Machine-learning estimates, not calculations

ZnTe in F-43m, Cu on Zn's site next to a vacancy of Te
functional: ML-estimated HSE06
binding energy E_b (Cu_Zn^- + V_Te^0 -> (Cu_Zn–V_Te)^-, energy cost of separating the pair): 0.38 eV

rutile GeO2 in P42/mnm, Sr on Ge's site next to interstitial O
functional: ML-predicted HSE06
binding energy E_b (E_F = E_v + E_g/2, energy cost of separating the pair): 0.79 eV

h-boron nitride in P63/mmc, interstitial hydrogen atom next to a lanthanum atom occupying a boron lattice site (H_i–La_B)
functional: ML-estimated HSE06
binding energy E_b (neutral defects, energy cost of separating the pair): 2.12 eV

ordered Hf0.5Zr0.5O2 in Pc, silicon atom occupying a hafnium lattice site next to a sulfur atom occupying an oxygen lattice site (Si_Hf–S_O), an ordered alloy
functional: ML-HSE06
binding energy E_b (S_O^2+ + Si_Hf^0 -> (S_O–Si_Hf)^2+, energy cost of separating the pair): 2.07 eV

rhombohedral lanthanum aluminate, zirconium atom occupying an aluminum lattice site next to a carbon atom occupying an oxygen lattice site (Zr_Al–C_O)
functional: ML-predicted HSE06
binding energy E_b (C_O^0 + Zr_Al^+ -> (C_O–Zr_Al)^+, energy cost of separating the pair): 0.32 eV

cubic indium oxide, indium divacancy (V_In–V_In)
functional: surrogate HSE06
binding energy E_b (V_In^- + V_In^0 -> (V_In–V_In)^-, energy cost of separating the pair): 1.48 eV

α-alumina in R-3c, interstitial hydrogen atom next to an interstitial carbon atom (H_i–C_i)
functional: surrogate HSE06
binding energy E_b (C_i^- + H_i^+ -> (C_i–H_i)^0, energy cost of separating the pair): 2.26 eV

B1 magnesium oxide, zirconium atom occupying a magnesium lattice site next to an iron atom occupying a magnesium lattice site (Zr_Mg–Fe_Mg)
functional: estimated HSE06
binding energy E_b (Fe_Mg^+ + Zr_Mg^2+ -> (Fe_Mg–Zr_Mg)^3+, energy cost of separating the pair): -0.76 eV

zinc-blende Si0.5Ge0.5, tungsten atom occupying a silicon lattice site next to a sulfur atom occupying a germanium lattice site (W_Si–S_Ge), an ordered alloy
functional: surrogate HSE06
binding energy E_b (S_Ge^+ + W_Si^0 -> (S_Ge–W_Si)^+, energy cost of separating the pair): 1.32 eV

diamond cubic silicon, interstitial manganese atom next to an interstitial hydrogen atom (Mn_i–H_i)
functional: surrogate HSE06
binding energy E_b (neutral defects, energy cost of separating the pair): 2.22 eV

2H-tungsten disulfide, phosphorus atom occupying a sulfur lattice site next to a hafnium atom occupying a tungsten lattice site (P_S–Hf_W)
functional: ML-predicted HSE06
binding energy E_b (Hf_W^0 + P_S^- -> (Hf_W–P_S)^-, energy cost of separating the pair): 0.12 eV

wurtzite GaN in P63mc, Ag on Ga's site next to Al on Ga's site
functional: estimated HSE06
binding energy E_b (Ag_Ga^0 + Al_Ga^0 -> (Ag_Ga–Al_Ga)^0, energy cost of separating the pair): 0.07 eV

monoclinic gallium oxide, selenium atom occupying an oxygen lattice site next to a nitrogen atom occupying an oxygen lattice site (Se_O–N_O)
functional: surrogate HSE06
binding energy E_b (N_O^- + Se_O^0 -> (N_O–Se_O)^-, energy cost of separating the pair): 0.06 eV

2H-molybdenum disulfide, interstitial lithium atom next to an interstitial hydrogen atom (Li_i–H_i)
functional: ML-HSE06
binding energy E_b (neutral defects, energy cost of separating the pair): 1.17 eV

zinc-blende indium phosphide in F-43m, germanium atom occupying an indium lattice site next to a gallium atom occupying a phosphorus lattice site (Ge_In–Ga_P)
functional: ML-HSE06
binding energy E_b (Ga_P^2- + Ge_In^+ -> (Ga_P–Ge_In)^-, energy cost of separating the pair): 1.08 eV

monoclinic hafnium oxide in P21/c, interstitial lithium atom next to a sodium atom occupying a hafnium lattice site (Li_i–Na_Hf)
functional: estimated HSE06
binding energy E_b (neutral defects, energy cost of separating the pair): 5.39 eV

ZrSiO4 (zirconium silicate) in I41/amd, germanium atom occupying a silicon lattice site next to a beryllium atom occupying a zirconium lattice site (Ge_Si–Be_Zr)
functional: surrogate HSE06
binding energy E_b (Be_Zr^- + Ge_Si^0 -> (Be_Zr–Ge_Si)^-, energy cost of separating the pair): 0.47 eV

zinc-blende gallium arsenide, interstitial beryllium atom next to a copper atom occupying a gallium lattice site (Be_i–Cu_Ga)
functional: estimated HSE06
binding energy E_b (Cu_Ga^2- + Be_i^2+ -> (Cu_Ga–Be_i)^0, energy cost of separating the pair): 1.89 eV

B3 aluminum arsenide, scandium atom occupying an aluminum lattice site next to an oxygen atom occupying an arsenic lattice site (Sc_Al–O_As)
functional: ML-HSE06
binding energy E_b (O_As^0 + Sc_Al^0 -> (O_As–Sc_Al)^0, energy cost of separating the pair): 0.86 eV

wurtzite aluminum nitride, interstitial manganese atom next to a niobium atom occupying an aluminum lattice site (Mn_i–Nb_Al)
functional: ML-estimated HSE06
binding energy E_b (Nb_Al^+ + Mn_i^+ -> (Nb_Al–Mn_i)^2+, energy cost of separating the pair): 0.52 eV

β-silicon nitride, zirconium atom occupying a silicon lattice site next to a boron atom occupying a silicon lattice site (Zr_Si–B_Si)
functional: surrogate HSE06
binding energy E_b (E_F = E_v + E_g/2, energy cost of separating the pair): 0.35 eV

hexagonal lanthanum oxide, interstitial lithium atom next to a silicon atom occupying a lanthanum lattice site (Li_i–Si_La)
functional: ML-estimated HSE06
binding energy E_b (E_F = E_v + E_g/2, energy cost of separating the pair): 0.43 eV

CuAu-type In0.5Ga0.5As, phosphorus atom occupying an indium lattice site next to a magnesium atom occupying a gallium lattice site (P_In–Mg_Ga), an ordered alloy
functional: ML-estimated HSE06
binding energy E_b (p-type limit, E_F = E_v, energy cost of separating the pair): 0.71 eV

zinc-blende gallium phosphide, nitrogen atom occupying a phosphorus lattice site next to a carbon atom occupying a phosphorus lattice site (N_P–C_P)
functional: ML-HSE06
binding energy E_b (neutral defects, energy cost of separating the pair): -0.04 eV